Learned estimates of DFT results for possibly hypothetical materials:

Within ML-r2SCAN, AcHf2Ti2TlAu3 [C2, No. 5] is found to have a shear modulus of 40 GPa.
Within ML-HSE06, ZnTiO3 [Pm-3m, No. 221] is found to have a formation energy of -2.3 eV/atom.
49.7MgO–18.3Al2O3–32SiO2 glass (mol%) was studied in an ML model of a learned potential, where its density equals 2.7 g/cm³.
The Ga self-interstitial (Ga_i) in Ga3AlSb4 [P-43m, No. 215] (in the growth that favours it most) was studied in ML-r2SCAN with HSE06 band edges (remark: further charges may be stable), where its formation energy with Fermi level in mid gap equals 1.9 eV.
a potassium(110)/disilicon dinitride oxide (010) stack was studied in ML-r2SCAN+rVV10 with HSE06 band edges, where its electron barrier equals 3.1 eV.
Within ML-r2SCAN+rVV10 and HSE06, B4H4CuN4O6 [Pmna, No. 53] is found to have an electronic permittivity of 2.7.
Within ML-r2SCAN+rVV10, HgCd2PoTe2 [P3m1] is found to have a shear modulus of 12 GPa.
CsNa3Mg2Ge2Te8 [I-4, No. 82] was studied in ML-r2SCAN (remark: without LO-TO splitting), where its highest zone-center phonon equals 271 cm-1.
the (211) Sc2IrGe surface [Fm-3m, No. 225] was studied in an ML model of the study of adsorption in HSE06+D4 (starting from r2SCAN's structures), where its adsorption energy of NH3 by HSE06+D4 equals -1.2 eV.
Zn2PI [Pna2_1, No. 33] was studied in ML-HSE06, where its predicted band gap equals 2.9 eV.
Within ML-r2SCAN, LiMgGaSe3 [Cm] is found to have a static dielectric constant of 8.
NaKAl3SbTe4 [P-1, No. 2] was studied in ML-r2SCAN+rVV10, where its predicted band gap equals 1.9 eV.
Within ML-RPBE, the (110) surface of Ta2CuAu [P4mm] is found to have an adsorption energy of CO by RPBE of -2.1 eV.
Within an ML model of a dielectric-dependent hybrid + SOC, Ba0.5Sr0.5Hf0.75Ti0.25O3/KTaO3 on KNbO3(001) (remark: this method failed a lab check) is found to have a hole barrier from the first layer into the second of 0.0 eV.
Sr2MgCO5 [P2_1/m, No. 11] (at 300 K) was studied in ML-r2SCAN, where its isotopically pure lattice thermal conductivity equals 2.3 W/(m K).
Within ML-r2SCAN and r2SCAN+rVV10, CaAc4MgSe8 [P-31m, No. 162] is found to have an electronic permittivity of 5.9.
SrBi2Nb2O9 [I4/mmm] was studied in ML-r2SCAN, where its electronic permittivity equals 5.9.
Within ML-RPBE, the (11-3) surface of YNi3Sb2 [C2/m] is found to have an adsorption energy of H by RPBE of -0.5 eV.
The (010) surface of La3Th2V2Cr3C5 [Fmm2] was studied in ML-r2SCAN, where its work function equals 2.6 eV.
the a-DyO1.09N0.27/4H-SiC interface was studied in ML-r2SCAN with hybrid band edges (remark: a learned potential made the glass; this method failed a lab check; 4f levels left out), where its electron barrier equals -0.3 eV.
Within ML-HSE06, amorphous Si90Ti6Mg4 oxide (remark: a learned potential made the glass) is found to have a predicted gap with tail states of 4.9 eV.
Within ML-r2SCAN, Hg5Te2Se2 [C2/m, No. 12] is found to have a plasma frequency of 1.1 eV.
Within ML-r2SCAN, a VNi2Ga contact to silicon(001) is found to have an interface energy of 0.2 J/m².
ScAlNiSn4Pt3 [P-4m2] was studied in ML-r2SCAN, where its shear modulus equals 38 GPa.
Within ML-r2SCAN, the Mn–Rh antisite pair in B2 MnRh (charge: 0) is found to have an energy to exchange two nearby atoms of 1.6 eV.
Ba5La3Zn10Ni2Au10 [R-3, No. 148] was studied in ML-r2SCAN, where its resistivity at 300 K equals 89 μΩ cm.
CuAuIn2Te4 [I-4] was studied in ML-HSE06, where its predicted band gap equals 0.6 eV.
monolayer WSe2 on IrO2(110) was studied in ML-r2SCAN+rVV10 with HSE06 band edges (remark: this method failed a lab check), where its electron barrier equals 1.7 eV.
Cs2Zr3Ga2Ge3Te13 [P2_12_12, No. 18] was studied in ML-r2SCAN and r2SCAN+rVV10, where its static dielectric constant equals 15.
Within ML-r2SCAN, the (100) Dy4Sb3S surface [I4/mmm, No. 139] is found to have an adsorption energy of H by r2SCAN of 0.5 eV.
Rb21Ba4Lu7Bi2P15 [P-1, No. 2] was studied in ML-r2SCAN+rVV10, where its hole mass equals 6 m_e.
Within ML-r2SCAN+rVV10, the (150) Sr3Bi2O surface [Cmcm, No. 63] is found to have a work function of 3.5 eV.